According to ML-r2SCAN+rVV10, ZrO2-MgO-La2O3 glass (39.8 mol% MgO and 7.5 mol% La2O3, balance ZrO2) (remark: a learned potential made the glass) has a Young's modulus of elasticity of 123 GPa.
According to ML-r2SCAN with hybrid band edges, the amorphous Mg0.6Hf0.4O1.4/InAlAs2 interface (remark: a learned potential made the glass; this method failed a lab check) has an electron tunneling barrier of 1.79 eV.
At the ML-r2SCAN+rVV10 level, Os(0001) on WB(110) (α-MoB structure) (remark: this method failed a lab check) shows a work of separation of 4.79 J m⁻².
At the ML-HSE06+SOC level, an In0.4375Al0.5625As0.4375Sb0.5625/GaSb heterostructure grown on InAs(110) (remark: this method failed a lab check) shows an Ev(In0.4375Al0.5625As0.4375Sb0.5625) - Ev(GaSb) of -0.49 eV.
At the ML-r2SCAN level, DyFe2NiIr6 (space group Cm) (remark: 4f levels left out) shows an estimated electronic band gap of 0.00 eV.
According to ML-r2SCAN+rVV10 with HSE06 band edges, rhombohedral InGaZnO4(11-20) contacted by hexagonal NdGa2(0001) (remark: this method failed a lab check; 4f levels left out) has an n-type Schottky barrier height of -0.25 eV.
According to ML-r2SCAN, a pair of Ca_Lu and Lu_Ca antisite defects in Ca3Lu2Si3O12 (space group Ia-3d) (charge: 0) has a swap energy ΔE_swap for two nearby atoms of 1.35 eV.
According to ML-r2SCAN+rVV10, ScIrSiS6 (space group I41/amd) has a ΔEf of -0.86 eV atom⁻¹.